orthorhombic Rb3Ba2Ta3Ge2C3O9 [Ima2, orthorhombic]
functional: ML-PBE0
net spin moment: 0.000 μ_B/atom

trigonal Bi5C3 [P-3m1, trigonal]
functional: ML-r²SCAN
net spin moment: 0.000 μ_B/atom